Every entry in this file is a machine-learned estimate of what the listed functional would return, not a calculated or measured result. Some random noise has been added.

The segregation energy for an interface between amorphous Al0.9Mg0.1O1.45 and SiGe(001) containing the Mo interstitial (remark: an idealized interface; a learned potential made the glass), according to surrogate r2SCAN, is -0.2 eV.
Question: For N at an interstitial site at the GdSi/Ge(001) interface (remark: an idealized interface), what is the segregation energy (final minus initial energy as the dopant leaves the semiconductor interior for the best interface site) in surrogate r2SCAN? Answer: about -4.3 eV.
If surrogate r2SCAN is used for interstitial Ag where Bi (arsenic type) meets Si(001) (remark: an idealized interface), the resulting segregation energy (negative when the best interface site is more stable than a site inside the semiconductor) is -1.98 eV.
Using surrogate r2SCAN, we find that the interfacial dopant segregation energy for interstitial Ag where ErSi meets Si(110) (remark: an idealized interface) is about -1.0 eV.
We report the surrogate r2SCAN segregation energy for an interstitial F atom located at the Ge(001)/Mo8P5 boundary (remark: an idealized interface) as about -0.8 eV.
Result for an interstitial B atom at the plane of contact between Ni3Sn4 and Si(001) (remark: an idealized interface), surrogate r2SCAN level, best-site segregation energy (interface minus semiconductor interior): -2.4 eV.
The short answer is that the surrogate r2SCAN segregation energy (energy change on moving the dopant from inside the semiconductor to its most stable interface site) for an interface between Ru and Ge(110) containing one Mg atom in place of a host Ge atom (remark: an idealized interface) is -2.44 eV.
Surrogate r2SCAN bulk-to-interface segregation energy for the MoNi3 (relaxed from COD 1522820)/Si(110) heterointerface hosting a single Ag interstitial (remark: an idealized interface): -2.3 eV.
With surrogate r2SCAN, the bulk-to-interface segregation energy for the N-on-Si substitution located at the Si(001)/amorphous Ta0.6Si0.4O2.3 boundary (remark: an idealized interface; a learned potential made the glass) is -1.8 eV.
The table lists the surrogate r2SCAN segregation energy (final minus initial energy as the dopant leaves the semiconductor interior for the best interface site) for interstitial Nb at the buried interface of Hf5Ge3-covered Si(001) (remark: an idealized interface) as about -3.6 eV.
The surrogate r2SCAN data give the segregation energy (best interface site versus semiconductor bulk, negative values favour pile-up) for one B atom in an interstitial position at the plane of contact between VSi2 and Si(110) (remark: an idealized interface) as -3.64 eV.
The surrogate r2SCAN interfacial dopant segregation energy for an extra O atom between lattice sites located at the Si(111)/Al boundary (remark: an idealized interface) is about -1.0 eV.
According to surrogate r2SCAN, the segregation energy (best interface site versus semiconductor bulk, negative values favour pile-up) for interstitial vanadium at the interface that Si(110) forms with YPt2 (remark: an idealized interface) equals -2.2 eV.
For an extra Nb atom between lattice sites at the interface between Mg and Si(001) (remark: an idealized interface), the segregation energy (dopant energy at the best interface site minus that inside the semiconductor) at the surrogate r2SCAN level of theory is about -1.0 eV.
Evaluating the interface segregation energy (lowest-energy interface site minus semiconductor bulk site) for an interface between Lu and Si(111) containing one Fe atom in an interstitial position (remark: an idealized interface) with surrogate r2SCAN gives -2.2 eV.
Turning to one Ga atom in place of a host Si atom at the Pt2Si (ThH2 type)/Si(111) interface (remark: an idealized interface), the surrogate r2SCAN segregation energy (final minus initial energy as the dopant leaves the semiconductor interior for the best interface site) amounts to -0.3 eV.
The surrogate r2SCAN prediction for the interfacial segregation energy of interstitial Hf at the Tm/SiGe(001) interface (remark: an idealized interface) is -1.7 eV.
For one B atom in place of a host Si atom at the interface of MnSi (FeSi type) on SiGe(001) (remark: an idealized interface), surrogate r2SCAN gives the segregation energy (energy change on moving the dopant from inside the semiconductor to its most stable interface site) as -1.10 eV.
